None of the values below was calculated or measured; each is a machine-learned estimate of what the named method would yield. Some random noise has been added.

Evaluating the dopant segregation energy for Cu at an interstitial site at the interface between TaN and Si(111) (remark: an idealized interface) with ML-predicted r2SCAN gives -0.84 eV.
Next is one Hf atom in an interstitial position at an interface site in the amorphous Lu0.8Ti0.2O1.6/Si(001) stack (remark: an idealized interface; a learned potential made the glass), where ML-predicted r2SCAN puts the dopant segregation energy (best interface site relative to the semiconductor interior, negative if the interface is preferred) at -3.0 eV.
For B on a host lattice site at the interface that Ge(111) forms with In (remark: an idealized interface), the bulk-to-interface segregation energy expected from ML-predicted r2SCAN is about -0.2 eV.
[ML-predicted r2SCAN] The segregation energy per dopant atom for As substituting for Si at the ScSi/Si(111) interface (remark: an idealized interface) is about -0.95 eV.
ML-predicted r2SCAN predicts the interfacial segregation energy (energy at the preferred interface site, taking the semiconductor interior as zero) for the Sc_i defect placed at the amorphous Tb2O3-on-Si(001) interface (remark: an idealized interface; a learned potential made the glass) to be -3.84 eV.
Within ML-predicted r2SCAN, the minimum segregation energy (interface minus semiconductor interior, at the most favourable site) for the RuO2/SiGe(001) heterointerface hosting the C-on-Si substitution (remark: an idealized interface) comes to about -0.5 eV.
Entry for Au at an interstitial site at the interface of Ir on SiGe(110) (remark: an idealized interface): ML-predicted r2SCAN interfacial dopant segregation energy = -2.4 eV.
Next is C occupying one Si site at the Zr5Ge3/Si(111) interface (remark: an idealized interface), where ML-predicted r2SCAN puts the bulk-to-interface segregation energy at -1.3 eV.
Here the interfacial segregation energy for an interface between V and Si(110) containing Al on a host lattice site (remark: an idealized interface) is given by ML-predicted r2SCAN as about -1.37 eV.
Q: What is the ML-predicted r2SCAN minimum segregation energy (interface minus semiconductor interior, at the most favourable site) for an interstitial vanadium atom at the buried interface of Eu-covered Si(001) (remark: an idealized interface)? A: about -2.42 eV.
Here the minimum segregation energy (interface minus semiconductor interior, at the most favourable site) for the Se-on-Si substitution at the boundary between Si(110) and a film of ScRh3 (remark: an idealized interface) is given by ML-predicted r2SCAN as -2.37 eV.
With the ML-predicted r2SCAN functional, the segregation energy (minimum dopant energy over interface sites minus its energy within the semiconductor) for In substituting for Si placed at the CuAl2 (relaxed from COD 9012196)-on-Si(001) interface (remark: an idealized interface) works out to -1.4 eV.
The ML-predicted r2SCAN number for the bulk-to-interface segregation energy of the amorphous Ba0.8La0.2O1.1/Si(001) interface with N occupying one Si site (remark: an idealized interface; a learned potential made the glass) is -2.58 eV.
Result for an interstitial Li atom at the buried interface of amorphous PrYO3-covered Ge(001) (remark: an idealized interface; a learned potential made the glass), ML-predicted r2SCAN level, segregation energy per atom (most stable interface position minus a position inside the semiconductor): -2.1 eV.
Modelling the amorphous SrO/SiGe(001) heterointerface hosting a single Al interstitial (remark: an idealized interface; a learned potential made the glass) with ML-predicted r2SCAN, one finds that the best-site segregation energy is about -3.56 eV.
